Estimates only: a machine-learned model predicted what each named method would give, and no value below is a calculation or measurement. Some random noise has been added.

Modelling interstitial Ag added to the Bi3V cluster in silicon (remark: all defects neutral) with surrogate HSE06, one finds that the interstitial trapping energy is 1.87 eV.
With the surrogate r2SCAN functional, the interface segregation energy (referenced to the dopant inside the semiconductor, negative if the best interface site attracts it) for Al at a site normally held by Si at the interface of Si(001) with an overlayer of Zr3Ga2 (remark: an idealized interface) works out to -1.4 eV.
With the surrogate r2SCAN functional, the segregation energy (minimum dopant energy over interface sites minus its energy within the semiconductor) for the Sn-on-Si substitution at the boundary between Si(111) and a film of Zr5Ge3 (remark: an idealized interface) works out to about -0.2 eV.
According to surrogate HSE06, the pair dissociation energy (energy needed to split the neutral pair into isolated neutral defects) for the nearest-neighbour pair of the Pt_Cu substitutional defect and an extra Sc atom between lattice sites in Cu2O (Pn-3m) equals 1.35 eV.
The predicted work of separation after relaxation for Au(111) bonded to W2C(111) (ζ-Fe2N structure) with Cl at 0.92 monolayer coverage in between (remark: not checked against measurements), using surrogate r2SCAN, is 0.15 J/m2.
The surrogate r2SCAN best-site segregation energy for Al on a host lattice site in the interfacial region of LaRh3 (relaxed from COD 1539391)/Si(111) (remark: an idealized interface) is -1.7 eV.
In surrogate HSE06, the pair binding strength (energy by which the neutral pair lies below its separate neutral constituents) associated with a defect pair in ZnSe with an interstitial Ta atom next to a single C atom replacing Zn is about 5.0 eV.
Our surrogate r2SCAN estimate of the dopant segregation energy for a single Mg atom replacing Si where Sb meets Si(001) (remark: an idealized interface) is -1.7 eV.
Note on RuAl(110) on CrB-type TaB(111) with F at a coverage of 0.25 ML where the two meet (remark: not checked against measurements): relaxed interfacial work of separation with surrogate r2SCAN is 2.2 J/m².
According to surrogate HSE06, the total neutral-cluster binding energy for a vacancy decorated with one N and three Se on adjacent substitutional sites in silicon equals 10.51 eV.
The surrogate HSE06 number for the pairwise binding energy of the Pd-on-Ca substitution directly beside Ag at an interstitial site in fluorite CaF2 (remark: all defects neutral) is 2.03 eV.
Density functional theory with surrogate r2SCAN+rVV10 puts the impurity-modified work of separation for the Ag(111)/anti-rutile-type Ti2N(101) junction incorporating a sheet density of 7.0e14 S atoms per cm² (remark: this method has passed no lab check, and failed one on pairs that react) at about 1.10 J/m2.
Method: surrogate HSE06; property: binding energy (drop in energy from two distant neutral defects to one neutral pair); structure: Se on the Si sublattice and Fe substituting for Si in adjacent positions in the SiGe lattice; value: 1.9 eV.
System: interstitial F immediately neighbouring Sn occupying one Ce site in fluorite CeO2; functional: surrogate HSE06; neutral complex binding energy: 2.4 eV.
